These notes report only estimates from a machine-learned model of what the named methods would give, not calculations or measurements. Some random noise has been added.

The bulk-to-interface transfer energy (dopant energy at the best interface site minus that in the semiconductor) that ML-r2SCAN assigns to the Ag interstitial at the SiGe(110) face beneath a layer of Cr3Si (A15) (remark: an idealized interface) is -2.1 eV.
Modelling Ru on the Al sublattice paired with N occupying one O site at nearest-neighbour distance in α-Al2O3 with ML-HSE06, one finds that the neutral-state binding energy is 1.28 eV.
For a complex of an extra Mo atom between lattice sites and vanadium at a site normally held by Hf at nearest-neighbour separation in HfO2 (P21/c), the neutral-state binding energy at the ML-HSE06 level of theory is about 2.6 eV.
The work of separation obtained with ML-r2SCAN+rVV10 for the Pb(111)/rock salt-type MgO(110) junction incorporating C impurities at 1.3e15 cm⁻² (remark: this method failed a lab check: a work of adhesion's change between two substrates) is 0.9 J/m².
